Surrogate-model predictions for real and hypothetical materials:

ML-r²SCAN, quasi-harmonic to first order run on LaNbO₆Si [P6₃22, #182] finished: mean linear thermal expansion at 300 K by r2SCAN = 5.4 10⁻⁶/K
ML-HSE06 with spin–orbit coupling run on interface of In₀.₈₁₂₅Ga₀.₁₈₇₅As₀.₁₈₇₅P₀.₈₁₂₅ with InAs₀.₃₁₂₅P₀.₆₈₇₅ on a (001) In₀.₈₇₅Al₀.₁₂₅As substrate (remark: this method failed a lab check) finished: hole barrier from the first layer into the second = 0.05 eV
ML-r²SCAN+rVV10 run on amorphous GaSbTe (atomic ratio Ga:Sb:Te = 19:13:68) (remark: a learned potential made the glass) finished: Young's modulus = 22.7 GPa
ML-r²SCAN+rVV10 run on C₂₀H₂₄N₂ [P1̄, #2] finished: hole mass = 6.1 m_e
ML-r²SCAN with HSE06 band edges run on Na2Mg2BeCdS7 [I-42m], Cd on Be's site, in the growth that favours it most (remark: further charges may be stable) finished: formation energy with Fermi level in mid gap = 0.08 eV
ML-r²SCAN+rVV10 run on rhombohedral RbLuO₂(101̄4) grown on cubic ZnS(100) (remark: this method failed a lab check) finished: work of separation = 0.97 J/m²
ML-r²SCAN+U run on Ac₆O₂₁Pb₄Sn₂ [Pm, #6] finished: predicted band gap = 1.33 eV
ML-r²SCAN run on Fe₂Si₂Zr [I4/mmm, #139], (001) slab finished: work function = 3.33 eV
ML-r²SCAN run on Ca₉Ir₁₅Ni₂₄Sc₂ [Cmcm, #63] finished: plasma frequency = 2.35 eV
ML-rev-vdW-DF2 run on Ag₂Cl₆RbSb [R3, #146] finished: energy of formation = -1.03 eV/atom
ML-r²SCAN+rVV10 with HSE06 band edges run on monolayer Bi₂Se₃/Ag(110) (remark: this method failed a lab check) finished: electron barrier = -0.89 eV
ML-r²SCAN+rVV10 with HSE06 band edges run on Ag2InGaTe4 [I-4], Co on Ga's site (remark: further charges may be stable) finished: transition level above valence band (+1/0) = 0.01 eV
ML-r²SCAN run on As₃Ba₂O₁₆VZr₂ [C2/m, #12] finished: mean electron mass = 5.1 m_e
ML-r²SCAN with HSE06 band edges run on O₈Sr₆Ti [Fm3̄m, #225], point defect Li_Sr, defect formation energy minimized over growth conditions (remark: further charges may be stable) finished: formation energy with Fermi level in mid gap = 0.03 eV
ML-r²SCAN run on MoSi₂ contact on CdSe(101̄0) finished: interface energy = 1.89 J/m²
ML-r²SCAN run on Al₅Ge₄Zn₂ [P1̄, #2] finished: predicted band gap = 0.00 eV
ML-r²SCAN+rVV10 run on Ca₂RbSSe₅Sn₂ [P1̄, #2] finished: bulk modulus = 25.4 GPa
an ML model of a dielectric-dependent hybrid with spin–orbit coupling run on interface of Y₀.₅Bi₀.₅InO₃ with CaZr₀.₂₅Sn₀.₇₅O₃ on a (001) SrTiO₃ substrate (remark: this method failed a lab check) finished: electron barrier from the first layer into the second = 0.06 eV
ML-r²SCAN run on amorphous Al₁₂Hf₁₂Ge₁₁.₃O₆₄.₇ (remark: a learned potential made the glass) finished: static dielectric constant = 11.6
ML-r²SCANh run on K₂LaO₁₅Ta₅ [P4/mbm, #127] finished: static permittivity = 70
ML-r²SCAN+rVV10 with HSE06 band edges run on cubic ScN(100)/orthorhombic SrCO₃(100) interface finished: valence offset (film less substrate) = 3.47 eV
ML-HSE06 run on GaP (gallium(III) phosphide) [F4̄3m, #216], point defect O_P (remark: further charges may be stable) finished: transition level above valence band (+1/0) = 1.26 eV
ML-r²SCAN with HSE06 band edges run on TiZn₃ contact on diamond(001) (remark: this method failed a lab check) finished: electron barrier = 3.98 eV
ML-r²SCAN run on CrO₆Y₃ [P1̄, #2], (011̄) slab, from the bulk band edges finished: ionization energy = 5.07 eV
ML-HSE06 run on As₂Ba₆N₄RbV [I4̄, #82], (110) slab, from the bulk band edges finished: ionization energy = 2.22 eV
ML-r²SCAN run on KNa₂O₁₀P₂RuTl₂ [R3c, #161] finished: bulk modulus = 54 GPa
ML-HSE06 with spin–orbit coupling run on AlAs0.5625P0.4375/AlAs on In0.25Al0.75As(001) (remark: this method failed a lab check) finished: hole barrier from the first layer into the second = -0.10 eV
ML-r²SCAN+rVV10 with HSE06 band edges run on tetragonal CoSn₂(101) on top of orthorhombic KO(111) (remark: this method failed a lab check) finished: electron barrier = 3.32 eV
ML-DD-RSH-CAM run on O₉Si₂Sr₃Ti [P2₁/c, #14], point defect V_O (remark: further charges may be stable) finished: transition level above valence band (+1/0) = 5.79 eV
ML-r²SCAN run on LaYSb6S12 [P-1] finished: predicted band gap = 1.70 eV
ML-r²SCAN run on Al₇Fe₃LaV₂ [P2/m, #10], Al and La on each other's sites, charge: 0 finished: energy to exchange two nearby atoms = 2.21 eV
ML-r²SCAN run on CaO₁₂Sc₆Si [R3̄, #148], temperature: 300 finished: mean lattice thermal conductivity with one isotope of each element at 300 K by the Boltzmann equation in r2SCAN = 9.0 W/(m K)